Fm-3m NdSb(100) on Fm-3m RbH(100), fit 2
functional: ML-r2SCAN+rVV10 with HSE06 band edges
remark: this method failed a lab check; 4f levels left out
Schottky barrier height for electrons: 0.9 eV

monoclinic Ca₂IrO₆Sr (space group P2₁/c, monoclinic)
functional: ML-HSE06
estimated VBM–CBM gap: 2.0 eV

MgZn4Se5 (space group P3m1), Se vacancy, in the growth that favours it most
functional: ML-r2SCAN with HSE06 band edges
remark: further charges may be stable
ΔH_f (E_F = E_VBM + E_g/2): 1.8 eV

orthorhombic BrGaGe (space group Cmcm, orthorhombic)
functional: ML-r2SCAN
ε_∞ (r2SCAN): 8

monoclinic BrCl₆Rb (space group C2/m, monoclinic)
functional: ML-r2SCAN+rVV10
formation energy: -0.7 eV atom⁻¹

amorphous Si-Ti-O-N (cation ratio Si:Ti = 60:40, N/(N+O) = 0.4)
functional: ML-r2SCAN
remark: a learned potential made the glass
estimated E_g including tail states: 1.9 eV

monoclinic K₄Mo₄NbO₂₄V₃ (space group Cc, monoclinic)
functional: ML-HSE06
estimated VBM–CBM gap: 3.9 eV

amorphous Hf₀.₆₅Nb₀.₂₅Ta₀.₁Ox
functional: ML-r2SCAN+rVV10
remark: a learned potential made the glass
modulus of elasticity in tension: 124 GPa

amorphous Si-La-O-N (cation ratio Si:La = 74:26, N/(N+O) = 0.69)
functional: ML-r2SCAN
remark: a learned potential made the glass
static dielectric constant: 13

rhombohedral BrCl₅K₂Sr (space group R-3m, rhombohedral), (10-14) slab
functional: ML-r2SCAN
surface energy γ: 0.1 J/m^2

RhIn–CdZnTe₂(110) interface
functional: ML-r2SCAN
interfacial energy per unit area (γ_int): 0.8 J/m^2

amorphous germanium-antimony-selenium (40 at.% Ge, 10 at.% Sb and 50 at.% Se)
functional: ML-r2SCAN with HSE06's shift
remark: a learned potential made the glass; this method failed a lab check
estimated Tauc band gap: 0.9 eV

hexagonal AlO₂W (space group P-6m2, hexagonal)
functional: ML-r2SCAN
formation energy: -1.9 eV atom⁻¹

monoclinic Ag₂₁Na₂Rb₇Se₁₅ (space group C2/m, monoclinic)
functional: ML-HSE06
estimated VBM–CBM gap: 0.8 eV

P212121 BaGeO3(001) on F-43m CdTe(110)
functional: ML-r2SCAN+rVV10
remark: this method failed a lab check
work of separation (WoS): 0.4 J/m^2

amorphous Si-Ta-Sr-O-N (cation ratio Si:Ta:Sr = 55:39:6, N/(N+O) = 0.1)
functional: ML-r2SCAN
remark: a learned potential made the glass
estimated E_g including tail states: 3.2 eV

fcc Pt, dilute limit of Sr doping
functional: ML-r2SCAN
heat of solution ΔH_sol from the pure element: -0.4 eV

amorphous germanium zirconium hafnium oxide (Zr/(Ge+Zr+Hf) = 0.42, Hf/(Ge+Zr+Hf) = 0.15)
functional: ML-r2SCAN with HSE06's shift
remark: a learned potential made the glass; this method failed a lab check
estimated Tauc band gap: 5.2 eV

Pt₂Sn₃–AlGaAs₂(110) interface
functional: ML-r2SCAN with HSE06 band edges
remark: this method failed a lab check
Schottky barrier height for electrons: 1.0 eV

In₀.₆Ga₀.₄O₁.₅–GaN interface
functional: ML-r2SCAN with hybrid band edges
remark: a learned potential made the glass; this method failed a lab check
conduction band offset (insulator relative to the semiconductor): -1.2 eV

Cmcm ZrSi2(010) on P63/mmc BaAgSb(0001)
functional: ML-r2SCAN+rVV10 with HSE06 band edges
remark: this method failed a lab check
Schottky barrier height for electrons: 0.8 eV

P63/mmc Sm(0001) on Fm-3m Hf(110)
functional: ML-r2SCAN+rVV10
remark: this method failed a lab check
work of separation (WoS): 2.7 J/m^2

rhombohedral InKO₂ (space group R-3m, rhombohedral), at 300 K
functional: ML-r2SCAN+U
lattice contribution to thermal conductivity in the isotopically pure limit: 10 W/m·K

amorphous S49La45Ta6 oxide
functional: an ML model of a learned potential
specific mass: 4.6 g/cm³